Rough figures, taken from calculations and perturbed at random

Q: What does approximate HSE06 give for Hf on the Al sublattice with one Zr atom in place of a host Al atom as its nearest neighbour in 2H-AlN (remark: at or just beyond a band edge in HSE06)?
A: The transition level above valence band (-1/-2) is 6.04 eV.